About these data: all values are estimated by a machine-learned model of the named method and are neither calculated nor measured. Some random noise has been added.

In this work, the association energy (energy cost of separating the pair) for neutral pair from neutral constituents for interstitial Nb next to interstitial Zr in zinc-blende AlAs (F-43m) at the ML-HSE level is about 1.77 eV.
For the binding energy (positive if they attract) (between neutral defects) for F on O's site next to interstitial H in cubic Y2O3 (Ia-3), the ML-HSE value is 1.0 eV.
ML-HSE puts the association energy for neutral pair from neutral constituents (> 0 is attractive) for As on O's site next to interstitial Fe in rutile TiO2 (P42/mnm) at 1.2 eV.
For the Bi–H complex (Bi_{S}–H_{i}) in zinc-blende ZnS, ML-HSE gives the binding energy (positive if they attract) (between neutral defects) as 3.4 eV.
For the pairing energy (neutral defects, positive means attraction) of a nearest-neighbor As<sub>O</sub>–Zn<sub>i</sub> pair in alpha-quartz SiO<sub>2</sub>, ML-HSE yields 4.32 eV.
For a system consisting of the Nbᵢ–Nbᵢ pair in diamond (carbon), the ML-HSE pair binding energy (> 0 is attractive) for neutral defects is 5.1 eV.
With ML-HSE, the binding energy (positive if they attract) (between neutral defects) for a Ba–H defect pair (Ba_Cd–H_Te) in cadmium(II) telluride is 0.6 eV.
The E_bind (positive if bound) for neutral defects for an Ag–Zr defect pair (Ag_i–Zr_Be) in bromellite (beryllium monoxide), according to ML-HSE, is 0.0 eV.
In this work, the pairing energy (neutral pair from neutral constituents, positive if bound) for the vacancy–gold complex ($\mathrm{V_{In}}$–$\mathrm{Au_{Ga}}$) in CuAu-I ordered In$_{0.5}$Ga$_{0.5}$As (an ordered alloy) at the ML-HSE level is 0.0 eV.
The pairing energy (neutral defects, energy cost of separating the pair) that ML-HSE assigns to a pair made of the Pd interstitial and a substitutional N impurity at the O site in cuprite red copper oxide is 1.5 eV.
The ML-HSE number for the pair binding energy for neutral defects (isolated defects minus complex) of interstitial Au next to interstitial S in 2H-MoS2 (P63/mmc) is about 0.5 eV.
At the ML-HSE level, the binding energy (neutral defects, > 0 is attractive) for a defect pair of a Ni interstitial and a vacancy on the Zn sublattice in cubic ZnS is about 5.3 eV.
